ML estimates for possibly hypothetical materials (not simulated directly):

Q: What does ML-r2SCAN+rVV10 with HSE06 band edges give for Fm-3m Au(100) on Pnma LaGaO3(100) (remark: this method failed a lab check)?
A: The electron barrier is 2.39 eV.

Q: What does ML-hybrid DFT (HSE06) give for NaY3S4 [R-3m, rhombohedral]?
A: The predicted band gap is 0.00 eV.

Q: What does ML-r2SCAN+rVV10 give for monolayer α-In2Se3 (tetrahedral In down) on Re(0001)?
A: The unrelaxed work of separation is 3.04 J/m².

Q: What does ML-DFT (r2SCAN) give for a (101) slab of Ba2Cd [I4/mmm, tetragonal]?
A: The work function is 2.39 eV.